# Values estimated by a neural network for possibly hypothetical materials (not first-principles results)

[ML-DFT-r2SCAN] rhombohedral TiTa₃Re₄(112̄0) (R3̄m, rhombohedral): vacuum work function = 4.78 eV
[ML-DFT-r2SCAN] ZrTaP2 (Imm2), (001) surface: surface energy per unit area = 1.76 J/m²